Surrogate-model predictions

At the ML-r2SCAN level, the +2 state of interstitial Sn in GaSb in F-43m (zinc-blende) shows a migration barrier of 1.27 eV.

At the surrogate HSE06 level, the Be_Si-Sc_C pair in 3C-SiC (remark: shallow levels aren't counted) shows a E_C − ε(+2/+1) of 1.97 eV.

At the estimated HSE06 level, an interstitial K atom and a single Pt atom replacing Si side by side in Si-I (remark: shallow levels aren't counted) shows an energy of the +1/0 transition above the valence band top of 0.53 eV.

According to ML-r2SCAN, W migration by the vacancy mechanism in AlAs in F-43m (zinc-blende, on Al's site, paired with a vacancy of Al, charge 0) has a long-range migration barrier of 2.18 eV.

According to surrogate hybrid DFT (HSE06), interstitial vanadium diffusion in diamond-cubic carbon (+2 charge state) has a migration barrier of 2.28 eV.

According to ML-predicted HSE06, a nearest-neighbor pair of a H interstitial and C substituting for O in wurtzite ZnO has a stabilization energy of the pair in C_O(+2) + H_i(+1) → C_O–H_i(+3) of -0.4 eV.

At the ML-predicted HSE06 level, Li at a site normally held by Ga directly beside the I-on-N substitution in wurtzite GaN shows a charge-conserving binding energy for I_N(+2) + Li_Ga(0) → I_N–Li_Ga(+2) of 2.39 eV.

At the ML-HSE06 level, the nearest-neighbour configuration of one N atom in place of a host O atom and interstitial N in monoclinic HfO2 shows a Fermi-level-dependent binding energy at the conduction band's bottom of -0.56 eV.

According to estimated r2SCAN, Fe interstitial with charge +2 in Al2O3 (θ-phase) has a kinetic barrier to long-range diffusion of 0.55 eV.

According to ML-estimated HSE06, the nearest-neighbour pair of Ge on the Si sublattice and Zr substituting for Si in β-Si3N4 in P63/m has a binding energy (positive if they attract) (Fermi level at mid-gap) of -0.05 eV.

At the surrogate r2SCAN level, the Mo interstitial carrying total charge +6 in bixbyite In2O3 shows an activation energy for migration of 1.75 eV.

At the ML-predicted HSE06 level, Nb on W's site next to Zr on W's site in bulk 2H-WSe2 shows a binding energy of the complex formed via Nb_W(-1) + Zr_W(-1) → Nb_W–Zr_W(-2) of -0.49 eV.

At the estimated HSE06 level, the Li_Mo-P_S complex in bulk 2H-MoS2 shows a binding energy of the pair in charge state -2 of 0.5 eV.

According to surrogate HSE06, Mo on Ga's site next to interstitial Cu in β-Ga2O3 (remark: shallow levels aren't counted) has a (+4/+3) level measured from the valence band maximum of 1.34 eV.

According to surrogate DFT-r2SCAN, vanadium migration by the interstitial mechanism in Ge in Fd-3m (diamond-cubic, charge 0) has a migration barrier of 0.9 eV.

At the ML-predicted HSE06 level, Be on Si's site next to S on O's site in α-quartz SiO2 (remark: shallow levels aren't counted) shows a position of the -1/-2 level above the VBM of 4.65 eV.

According to estimated HSE06, Y replacing an Al atom next to a Co interstitial in wurtzite AlN (remark: shallow levels aren't counted) has a E(+1/0) − E_VBM of 4.39 eV.

According to ML-estimated HSE06, the nearest-neighbour configuration of Zn on the Zr sublattice and the Zr_i defect in m-ZrO2 has a charge-conserving binding energy for Zn_Zr(-2) + Zr_i(+1) → Zn_Zr–Zr_i(-1) of 1.52 eV.

At the ML-predicted HSE06 level, a vacant O site beside Mg at a Zr site in Hf0.5Zr0.5O2 in hafnia's polar orthorhombic form, with Hf and Zr in alternate (001) planes (remark: shallow levels aren't counted) shows a transition level above valence band (-1/-2) of 4.56 eV.

According to surrogate HSE06, a vacancy of Sn next to interstitial Cr in rutile SnO2 in P42/mnm has a pair binding energy for a Fermi level at mid-gap of 4.43 eV.

According to ML-predicted HSE06, Ge on Ti's site next to interstitial N in anatase (TiO2) has a binding energy (positive if they attract) (Fermi level at mid-gap) of 0.25 eV.

At the surrogate HSE06 level, the nearest-neighbour configuration of one Se atom in place of a host P atom and one Sb atom in place of a host In atom in zinc-blende InP in F-43m shows a binding energy when E_F lies at the valence band's top of -0.99 eV.

At the estimated HSE06 level, P on the Se site beside substitutional Al on the Zn sublattice in zinc-blende ZnSe in F-43m shows a charge-neutral pair binding energy of 2.99 eV.

According to estimated HSE06, S at a site normally held by O as a nearest neighbour of Ca on the Sc sublattice in bixbyite Sc2O3 has a binding energy (positive if they attract) (Ca_Sc(+1) + S_O(+4) → Ca_Sc–S_O(+5)) of 1.43 eV.

At the surrogate HSE06 level, Br on O's site next to Fe on Be's site in wurtzite BeO in P63mc shows a binding energy (attraction positive) for Br_O(+1) + Fe_Be(0) → Br_O–Fe_Be(+1) of 0.41 eV.

According to surrogate r2SCAN, Hf atom at an interstitial site in charge state +1 in InGaAs2 in P-4m2 (ordered zinc-blende) has an activation energy for migration of 1.25 eV.

At the ML-estimated HSE06 level, a Nb_Ce substitution beside Ca replacing a Ce atom in ceria (CeO2) (remark: shallow levels aren't counted) shows a location of ε(-1/-2) above the valence band edge of 3.34 eV.

At the ML-predicted HSE06 level, a complex of an As_Si substitution and a sodium atom at an interstitial site in zinc-blende SiGe in F-43m (an ordered alloy) shows a charge-neutral pair binding energy of 0.16 eV.

At the surrogate HSE06 level, silicon substituting for hafnium beside carbon in place of one hafnium atom in HfSiO4 in I41/amd (remark: shallow levels aren't counted) shows a transition level above valence band (+2/+1) of 0.58 eV.

According to ML-predicted HSE06, aluminum at a gallium site paired with magnesium in place of one gallium atom in InGaZnO4 in P2/m (an ordered alloy) has a complex binding energy with E_F at the valence band's top of 0.08 eV.

At the estimated r2SCAN level, Mn on N moving with a neighbouring V_N in TaN in P-6m2 (WC-type) shows a long-range migration barrier of 4.63 eV.